Estimates for ideal, clean interfaces

* I4/mmm Pt2Si(112) on Pnma Bi2S3(100): surrogate r²SCAN+rVV10 (remark: this method failed a lab check: work of separation) work of separation 0.9 J/m²
* tetragonal W2B(101) on tetragonal MoO2(100): surrogate r²SCAN+rVV10 work of separation 3 J/m²
* hexagonal HfB2(11-20) on orthorhombic Cr3C2(001): surrogate r²SCAN+rVV10 work of separation 5.47 J/m²
* orthorhombic LaRhO3(100) on cubic La2Hf2O7(110): surrogate r²SCAN+rVV10 work of separation 1.42 J/m²
* rhombohedral Pd20Te7(01-12) on face-centered cubic Al(100): surrogate r²SCAN+rVV10 work of separation 3.25 J/m²
* hexagonal Tm(0001) on face-centered cubic Pt(110): surrogate r²SCAN+rVV10 work of separation 5.75 J/m²
* orthorhombic Na2PtO2(001) on orthorhombic GeSe(100): surrogate r²SCAN+rVV10 work of separation 0.54 J/m²
* defect chalcopyrite ZnAl2Se4(100) on orthorhombic RuAs2(010): surrogate r²SCAN+rVV10 work of separation 0.62 J/m²
* hexagonal TaB2(10-11) on orthorhombic TlF3(010): surrogate r²SCAN+rVV10 (remark: this method failed a lab check: work of separation) work of separation 2.54 J/m²
* tetragonal TbPO4(100) on orthorhombic GeSe(100): surrogate r²SCAN+rVV10 work of separation 0.34 J/m²
* Fm-3m Au(110) on F-43m GaAs(100): surrogate r²SCAN+rVV10 (remark: this method failed a lab check: work of separation) work of separation 1.74 J/m²
* P-31c Ti3O(0001) on P-6m2 TaN(11-20): surrogate r²SCAN+rVV10 work of separation 5 J/m²
* rhombohedral LiPb(11-20) on tetragonal InBi(001): surrogate r²SCAN+rVV10 work of separation 0.59 J/m²
* cubic Nb3Ge(111) on body-centered cubic Ta(110): surrogate r²SCAN+rVV10 work of separation 4 J/m²
* baddeleyite-type ZrO2(001)/CoAl(110) interface: surrogate r²SCAN+rVV10 (remark: this method failed a lab check: a work of adhesion's change between two substrates) work of separation 1.58 J/m²
* Pu2C3-type Y2C3(100) on triclinic Nb2Se9(001): surrogate r²SCAN+rVV10 (remark: this method failed a lab check: work of separation) work of separation 2.51 J/m²
* cubic LuMg(100) on orthorhombic ZnSiN2(010): surrogate r²SCAN+rVV10 (remark: this method failed a lab check: work of separation) work of separation 3.64 J/m²
* P4/nmm PaAs2(001) on Cmce Ga(111): surrogate r²SCAN+rVV10 work of separation 1.24 J/m²
* Cmcm ScGe(010) on Fm-3m TaN(100): surrogate r²SCAN+rVV10 work of separation 1.76 J/m²
* orthorhombic V3B4(110) on monoclinic Co2Al9(001): surrogate r²SCAN+rVV10 work of separation 3.73 J/m²
* tetragonal PdHg(101) on cubic HoTe(100): surrogate r²SCAN+rVV10 work of separation 1.67 J/m²
* Fm-3m DyH2(111) on Pna21 CdP2(100): surrogate r²SCAN+rVV10 (remark: this method failed a lab check: work of separation) work of separation 1.09 J/m²
* P6/mmm YGa2(10-11) on P-421c Pd4Se(110): surrogate r²SCAN+rVV10 work of separation 3.6 J/m²
* orthorhombic CrB(010) on hexagonal MoSe2(0001): surrogate r²SCAN+rVV10 (remark: this method failed a lab check: work of separation) work of separation 1.92 J/m²